Surrogate-model predictions

{"formula": "CuZn(110)/NaTaO3(001) interface", "xc": "surrogate r2SCAN+rVV10", "remark": "this method failed a lab check: a work of adhesion's change between two substrates", "work of separation [J m⁻²]": 0.78}
{"formula": "P6222 NbSi2(10-11) on P-3m1 SrZn2P2(0001)", "xc": "surrogate r2SCAN+rVV10", "remark": "this method failed a lab check: work of separation", "work of separation [J m⁻²]": 1.52}
{"formula": "P-421c Pd4Se(100) on I4/mmm Gd2BiO2(001)", "xc": "surrogate r2SCAN+rVV10", "work of separation [J m⁻²]": 3.46}
{"formula": "Mo(111) (Im-3m) on top of Sr2NBr(10-14) (R-3m)", "xc": "surrogate r2SCAN+rVV10", "remark": "this method failed a lab check: work of separation", "work of separation [J m⁻²]": 1.81}
{"formula": "In(001) (I4/mmm) on top of Ca3Ti2O7(100) (Cmc21)", "xc": "surrogate r2SCAN+rVV10", "remark": "this method failed a lab check: work of separation", "work of separation [J m⁻²]": 0.69}
{"formula": "Si3N4(0001) (P63/m) on top of AgScSe2(10-10) (P-3m1)", "xc": "surrogate r2SCAN+rVV10", "work of separation [J m⁻²]": 1.75}
{"formula": "Nb3Pt(110) (Pm-3n) on top of LaNi2(110) (Fd-3m)", "xc": "surrogate r2SCAN+rVV10", "work of separation [J m⁻²]": 4.06}
{"formula": "P63/mcm Ta5N6(10-10) on I4/mcm Fe2B(001)", "xc": "surrogate r2SCAN+rVV10", "work of separation [J m⁻²]": 4.85}